ML estimates for materials that may not exist.

Bi₂O₂Se [I4/mmm] by ML-DFT-r2SCAN -> electronic permittivity 10.7
LaNi2Ge [P63/mmc] by ML-DFT-r2SCAN -> predicted band gap 0.00 eV
Zn₂SnSe₄ [I-4], point defect v_Se by ML-DD-RSH-CAM (remark: further charges may be stable) -> transition level above valence band (0/-1) 2.10 eV
NaCoH2BP2O9 [P21/c] by ML-DFT-HSE06 -> predicted band gap 5.10 eV
CsZn2InSe4 [I-42m], (001) surface by ML-DFT-r2SCAN -> surface energy 0.32 J/m²
Nb₃In₂As₃O₁₆ [C2/m], (20-1) slab by ML-r2SCAN+rVV10 -> ionization potential 6.43 eV
amorphous Ge11Sb6Se68Te15 by ML-r2SCAN with HSE06's shift (remark: a learned potential made the glass; this method failed a lab check) -> predicted Tauc gap 1.21 eV
cubic RbF (100) on top of hexagonal CdS (10-10) by ML-r2SCAN+rVV10 (remark: this method failed a lab check) -> work of separation 0.40 J/m²
amorphous Sr₀.₅₉W₀.₄₁O₁.₈₂ by ML-r2SCAN+rVV10 (remark: a learned potential made the glass) -> Young's modulus 43.1 GPa
amorphous silicon aluminum oxynitride (Al/(Si+Al) = 0.09, N/(N+O) = 0.26) by an ML model of a learned potential -> density 2.51 g/cm³
monoclinic ZrSe₃ (001) on top of orthorhombic BaBr₂ (001) by ML-r2SCAN+rVV10 (remark: this method failed a lab check) -> work of separation 0.27 J/m²
CuAg₂Sb₆Se₅S₆ [P2₁] by ML-DFT-HSE06 -> predicted band gap 0.08 eV
hexagonal GaN (10-10) on top of rhombohedral RhF₃ (01-12) by ML-r2SCAN+rVV10 (remark: this method failed a lab check) -> work of separation 1.68 J/m²
La₂InN [Cmcm], neutral point defect v_N, μ_N at the N-rich limit by ML-DFT-r2SCAN -> defect formation energy 3.43 eV
Ca₂MnO₃(PO₄) [Cm] by ML-r2SCAN+U -> predicted band gap 1.75 eV
CaAu5 on Ga2AsSb(110) by ML-DFT-r2SCAN -> interface energy 0.14 J/m²
Fm-3m PbF2(111) on F-43m GaP(111)B by ML-r2SCAN+rVV10 with HSE06 band edges -> valence offset (film less substrate) -2.88 eV
AcSc3Pb3O8 [Ima2] by ML-DFT-r2SCAN -> energy of formation -2.78 eV per atom
single-layer Bi₂Te₃ in contact with Bi (0001) by ML-r2SCAN+rVV10 with HSE06 band edges (remark: this method failed a lab check) -> electron barrier -0.73 eV
C₅H₆O₆U [P1] by ML-r2SCANh -> electronic permittivity 2.69
Ba₂CaHf₂O₆ [R-3m] by ML-DFT-HSE06 -> predicted band gap 0.06 eV
two-layer ZnPSe₃ by ML-r2SCAN+rVV10 (remark: this method failed a lab check) -> work of separation 0.260 J/m²
amorphous Hf₀.₆₂Sc₀.₂₃Ti₀.₁₅O₁.₈₉ by ML-r2SCAN with HSE06's shift (remark: a learned potential made the glass; this method failed a lab check) -> predicted Tauc gap 4.40 eV
cubic LaB₆ (111) deposited on tetragonal Ca₄As₂O (001) by ML-r2SCAN+rVV10 with HSE06 band edges (remark: this method failed a lab check) -> electron barrier 0.77 eV
Cs2BaSiO4 [C2/m] by ML-r2SCAN and HSE06 -> static permittivity 11.7
Ca2NiWO6 [C2/m] by ML-r2SCAN+U -> bulk modulus 160 GPa
two-layer CuC₂NH₂Br by ML-r2SCAN+rVV10 (remark: this method failed a lab check) -> work of separation 0.269 J/m²
K4BaV6O18 [R3c], at 300 K by ML-DFT-r2SCAN -> isotopically pure lattice thermal conductivity 0.63 W/(m K)
Y₃ONPo₂ [P2₁] by ML-DFT-r2SCAN -> shear modulus 28.9 GPa
Cs2O2 [P63/mmc] by ML-DFT-r2SCAN (remark: without LO-TO splitting) -> top optical phonon 775 cm⁻¹
La₂YAl₈ [Immm], (011) slab by ML-DFT-r2SCAN -> surface energy 1.14 J/m²
Ca₆Ga₂Cu₄Sn₉ [P-6m2], (0001) slab by ML-DFT-r2SCAN -> work function 4.08 eV